Estimates, from a fitted model

For each compound: ML-estimated Debye temperature [kelvins]; ML-estimated Young's modulus [GPa]; ML-estimated volume per atom [Å³]; ML-estimated total thermal conductivity [W/(cm K)]
Lu₀.₅₆MnSiSb₀.₄₄: 350, 159, 17.00, 0.052
AlV₂: 540, 210, 14.24, 0.227
As₀.₂₅Sb₀.₇₅: 210, 62, 27.9, 0.057
EuPt₃Si: 200, 154, 17.76, 0.106
K0.98Fe0.48Co0.52O2: 360, 72, 15.08, 0.0447
F-43m Mg5Si16Rh10: 440, 190, 14.80, 0.055
YS₃: 300, 72, 21.3, 0.0408
Hf₅MoC₆: 560, 448, 12.10, 0.179
LaCoC₂: 450, 180, 13.84, 0.061
Mn6CoP3BrO2: 340, 114, 14.80, 0.0222
S₅Si₀.₈₄B₂.₁₆: 290, 36.9, 21.4, 0.064
Ti2BO: 730, 334, 10.41, 0.318
Fm-3m Co₀.₈₇Sn₀.₁₃: 390, 186, 12.23, 0.409
GdV6Ga6: 440, 197, 15.55, 0.096
Mg₃Al₈IrSn₆: 290, 86, 21.4, 0.158
ZnCu0.06Ag0.94P: 280, 92, 17.35, 0.0149